A machine-learned model estimated all of the following values to approximate the stated functional; they are not calculations or measurements. Some random noise has been added.

Here the segregation energy (final minus initial energy as the dopant leaves the semiconductor interior for the best interface site) for a single zinc interstitial located at the Si (100)/a-CaO boundary (remark: an idealized interface; a learned potential made the glass) is given by ML-r2SCAN as about -3.2 eV.
If you need the binding energy (positive if they attract) (between neutral defects) for Pd in an interstitial position neighboring vanadium in an interstitial position in rhombohedral LAO (R-3c, #167), ML-HSE06 gives 1.4 eV.
System: a complex of one vacancy and three B on adjoining lattice sites in Si-I after capturing one oxygen atom in an interstitial position; functional: ML-HSE06; incremental binding energy (separate cluster and interstitial minus the combined complex, all neutral): 2.44 eV.
[ML-r2SCAN] The solute segregation energy (energy with the dopant at its preferred interface site less that with it in the semiconductor) for an interface between ScGa and SiGe (110) containing a substitutional magnesium atom (remark: an idealized interface) is -1.6 eV.
If you need the binding energy Eb for neutral defects (energy cost of separating the pair) for the Zr_i–Al_i pair in zincblende gallium arsenide (#216), ML-HSE06 gives 0.9 eV.
The ML-HSE06 value of the binding energy for neutral pair from neutral constituents (energy cost of separating the pair) for a vacancy of O next to interstitial Co in rhombohedral LaAlO3 (R-3c) is 1.9 eV.
ML-r2SCAN+rVV10 relaxed separation work (lower of the values for leaving the impurity on the film or on the substrate) for Mo (110)/W2C (111) with 6.1 atoms/nm² of carbon between film and substrate (remark: this method has passed no lab check, and failed one on pairs that react): 4.70 J/m^2.
For the pair binding energy (neutral pair from neutral constituents, positive if bound) for a vacancy–boron defect pair (Va_Se–B_i) in 2H-tungsten diselenide (P6_3/mmc), the ML-HSE06 value is 3.1 eV.
The short answer is that the ML-HSE06 binding energy E_b (neutral pair from neutral constituents, isolated defects minus complex) for a pair made of Re at the Ga position and Ta in an interstitial position in gallium antimonide (GaSb) is 2.2 eV.
The short answer is that the ML-HSE06 E$_{bind}$ (isolated defects minus complex) for neutral defects for a defect pair of a substitutional Be impurity and a substitutional N impurity in Si-I is 2.2 eV.
